Output of a DFT surrogate for real and hypothetical materials:

Compound  Space group  Case  Method  Remark  Result
monolayer phosphorene on Al(111)  -  -  ML-r2SCAN+rVV10 with HSE06 band edges  this method failed a lab check  electron barrier 0.4 eV
Mg2GeO4  I4/mmm  Ba on Mg's site  ML-DD-RSH-CAM  further charges may be stable  transition level above valence band (+1/0) 2.2 eV
Zn₀.₈₁₂₅Mg₀.₁₈₇₅Se/In₀.₅₆₂₅Al₀.₃₁₂₅Ga₀.₁₂₅As heterostructure (substrate: GaAs(001))  -  -  ML-HSE06 + spin-orbit coupling  this method failed a lab check  electron barrier from the first layer into the second -0.2 eV
tetragonal RuAgGd₂Br₁₀F₂  I4mm  -  ML-r2SCAN+rVV10  -  predicted band gap 0.1 eV
trigonal In₃BiTe₂(101̄0)  P3̄m1  -  ML-r2SCAN+rVV10  -  surface energy 0.5 J/m2
Y2Rh2In3  C2/m  -  ML-r2SCAN  -  bulk modulus 96 GPa
GaAs0.625P0.375/Al0.625Ga0.375As0.8125P0.1875 on GaAs0.75P0.25(001)  -  -  ML-HSE06 + spin-orbit coupling  this method failed a lab check  hole barrier from the first layer into the second 0.3 eV
film of bismuth(0001) on zinc aluminate (001) (spinel type)  -  -  ML-r2SCAN+rVV10  this method failed a lab check  work of separation 0.4 J/m²
EuAmZr2O7  Imma  -  ML-r2SCAN  -  plasma frequency 0.5 eV
In₀.₃₁₂₅Ga₀.₆₈₇₅As/cadmium selenide heterostructure (substrate: InP(110))  -  -  ML-HSE06 + spin-orbit coupling  this method failed a lab check  electron barrier from the first layer into the second 0.1 eV
orthorhombic BiCdZrLaO₆  Amm2  -  ML-HSE06  -  predicted band gap 3.8 eV
a-Si₂₅Ta₈.₃O₅₈N₈.₇  -  -  an ML model of a learned potential  -  density 3.6 g/cm³
hexagonal Fe₃Y₂Si  P6₃/mmc  -  ML-r2SCAN  -  formation energy -0.3 eV/atom
face-centered cubic Ag  -  single scandium impurity atom  ML-r2SCAN  -  heat of solution from its element -0.5 eV
tin selenide (010) (Cmcm) deposited on Ti₅Si₄(101)  -  -  ML-r2SCAN+rVV10  this method failed a lab check  work of separation 1.6 J/m²
amorphous Fe oxynitride with 50% N  -  -  ML-r2SCAN+rVV10  a learned potential made the glass  density 5.4 g/cm³
two-layer Ti₂SbTe₂  -  -  ML-r2SCAN+rVV10  this method failed a lab check  work of separation 0.38 J/m²
R-3m Sb(0001) on P21/c NdSe2(100)  -  -  ML-r2SCAN+rVV10  this method failed a lab check  work of separation 0.4 J/m²
cubic InPtNb  F4̄3m  vacancy on the Pt sublattice  ML-DD-RSH-CAM  further charges may be stable  transition level above valence band (0/-1) 0.7 eV
Ge16Cs17ClSc2O3  P-1  -  ML-r2SCAN+rVV10  -  hole mass 6 m_e
bismuth(0001) deposited on cubic zirconia(111)  -  -  ML-r2SCAN+rVV10  this method failed a lab check  work of separation 0.3 J/m²
orthorhombic BiAg₂Cs₄P  Amm2  -  ML-HSE06  -  predicted band gap 1.5 eV
TaPd3 on AlGaAs2(110)  -  -  ML-r2SCAN with HSE06 band edges  this method failed a lab check  electron barrier 0.9 eV
cadmium(101̄0)/1L-MoSe₂ contact  -  -  ML-r2SCAN+rVV10 with HSE06 band edges  this method failed a lab check  electron barrier 0.5 eV
monoclinic MoCs₈As₁₄O₄  C2  -  ML-r2SCAN+rVV10  -  hole mass 5 m_e
Sb in Au at 550 K  -  -  ML-r2SCAN  -  free energy of segregation to grain boundaries -0.4 eV
trigonal CrAl₂F₉  P3̄m1  -  ML-r2SCAN+U  -  shear modulus 76 GPa
CaPb3Se4  Cmmm  -  ML-HSE06  -  predicted band gap 0.9 eV
titanium cobalt antimonide (110)/magnesium fluoride (101), lattice match 2  -  -  ML-r2SCAN+rVV10 with HSE06 band edges  -  valence offset (film less substrate) 6.0 eV
cubic Al₂ZnO₄  Fd3̄m  F substituting for O, in the growth environment that most promotes this defect  ML-r2SCAN with HSE06 band edges  further charges may be stable  formation energy with Fermi level in mid gap 0.2 eV
LaNiRu2Ga4  R-3m  -  ML-r2SCAN  -  formation energy -0.5 eV/atom
monoclinic ordered Ga₀.₂₅Al₀.₇₅N  Cm  Si substituting for Ga  ML-r2SCAN with HSE06 band edges  further charges may be stable  transition level above valence band (+1/0) 4.9 eV